Properties predicted by machine learning for known or invented materials (not calculations).

Calculations on a neutral In vacancy in MgPd2In in Fm-3m (In-rich) with ML-DFT (r2SCAN) yield a ΔEf of 2.3 eV.